Q: What does ML-r²SCAN give for CuZnGaSe<sub>3</sub> (space group Cm)?
A: The high-frequency dielectric constant is 8.5.

Q: What does ML-r²SCAN give for Sc<sub>6</sub>RhZn<sub>2</sub> (space group Immm)?
A: The ΔH<sub>f</sub> is -0.39 eV/atom.

Task: estimate the ML-r²SCAN result for Hf<sub>4</sub>P<sub>3</sub> (space group Pnma).
Answer: rigidity modulus 78 GPa

Task: estimate the ML-HSE06 + spin-orbit coupling result for ZnTe<sub>0.5</sub>Se<sub>0.5</sub>/In<sub>0.25</sub>Ga<sub>0.75</sub>As<sub>0.75</sub>P<sub>0.25</sub> on a (001) GaAs substrate (remark: this method failed a lab check).
Answer: electron barrier from the first layer into the second layer -0.56 eV

Task: estimate the ML-r²SCAN result for Ac and Li on each other's sites in Li<sub>3</sub>AcP<sub>2</sub> (space group P-3m1) (charge: 0).
Answer: antisite pair formation energy (nearby sites) 2.56 eV

Q: What does ML-r²SCAN give for the (001) surface plane of SrIrPdGe<sub>2</sub> (space group I-4m2)?
A: The surface energy per unit area is 0.90 J m⁻².

Q: What does ML-r²SCAN+rVV10 with HSE06 band edges give for W on Os's site in Os2Ge3 (space group Pbcn) (in the growth that favours it most) (remark: further charges may be stable)?
A: The defect formation energy at mid-gap is 1.74 eV.

Q: What does ML-r²SCAN on a learned potential's paths give for Cu migration by the interstitial mechanism in Cu24GeAu7 (space group P4332) (path: the easiest)?
A: The migration barrier is 0.15 eV.

Q: What does an ML model of a learned potential give for non-crystalline selenium-sulfur (61 at.% Se and 39 at.% S)?
A: The ρ is 3.30 g/cm3.

Q: What does ML-GW (G₀W₀@r²SCAN) give for SrMg<sub>2</sub>O<sub>3</sub> (space group Immm)?
A: The estimated band gap is 6.07 eV.

Q: What does ML-r²SCAN give for TaWN<sub>2</sub> (space group Pnma)?
A: The ΔH<sub>f</sub> is -0.79 eV/atom.

Q: What does ML-r²SCAN give for the (100) surface plane of Tl<sub>2</sub>MgS<sub>2</sub> (space group Ibam)?
A: The surface energy per unit area is 0.13 J m⁻².

Q: What does ML-HSE give for a vacancy on the N sublattice (V<sub>N</sub>) in CaInON (space group Pmc2<sub>1</sub>) (remark: further charges may be stable)?
A: The donor level (+/0) above E<sub>v</sub> is 1.89 eV.

Task: estimate the ML-HSE06 + spin-orbit coupling result for Ge<sub>0.59375</sub>Si<sub>0.40625</sub>/InP<sub>0.5625</sub>As<sub>0.4375</sub> on a (001) Si<sub>0.25</sub>Ge<sub>0.75</sub> substrate (remark: this method failed a lab check).
Answer: hole barrier from the first layer into the second layer 0.15 eV

Q: What does ML-r²SCAN+rVV10 with HSE06 band edges give for F incorporated on the Se sublattice (F<sub>Se</sub>) in CdGa<sub>4</sub>N<sub>4</sub>Se (space group R3m) (remark: further charges may be stable)?
A: The acceptor level (0/-) above E<sub>v</sub> is 1.26 eV.

Q: What does ML-HSE06 + spin-orbit coupling give for Mg<sub>0.875</sub>Cd<sub>0.125</sub>S/In<sub>0.1875</sub>Al<sub>0.8125</sub>As<sub>0.5625</sub>P<sub>0.4375</sub> on a (001) GaAs substrate (remark: this method failed a lab check)?
A: The electron barrier from the first layer into the second layer is -0.12 eV.

Q: What does ML-r²SCAN give for a Ta<sub>3</sub>Ti gate on a-ZrO<sub>2</sub> (remark: a learned potential made the glass)?
A: The unrelaxed work of separation is 4.03 J m⁻².

Task: estimate the ML-r²SCAN+rVV10 result for the (100) surface plane of Hf<sub>3</sub>GeO<sub>8</sub> (space group P-43m).
Answer: surface energy per unit area 1.87 J m⁻²

Task: estimate the ML-r²SCAN result for the (100) surface plane of Th<sub>2</sub>Sc<sub>2</sub>C<sub>3</sub> (space group Pnnm).
Answer: electron work function 2.87 eV

Q: What does ML-r²SCAN+rVV10 with HSE06 band edges give for S on Ni's site in WNiS4 (space group P-6m2) (remark: further charges may be stable)?
A: The acceptor level (0/-) above E<sub>v</sub> is 0.86 eV.

Task: estimate the ML-r²SCAN+rVV10 result for the (100) surface plane of AlGeBi (space group P2/m).
Answer: electron work function 4.24 eV

Task: estimate the ML-r²SCAN result for V14MoAl (space group P4/mmm).
Answer: incompressibility 164 GPa

Q: What does ML-r²SCAN give for Cs5SrV9Se12 (space group Fmm2)?
A: The ΔH<sub>f</sub> is -1.22 eV/atom.

Task: estimate the ML-r²SCAN, quasi-harmonic to first order result for Fe3Cd (space group P42/mcm).
Answer: average linear CTE at 300 K (r2SCAN) 14.8 ppm/K